compound  space group  theory  remark  maximum zone-center phonon frequency (no LO-TO splitting) [cm^-1]
ordered Ba0.8Sr0.2SnS3  Fdd2, #43  ML-r2SCAN meta-GGA  without LO-TO splitting  397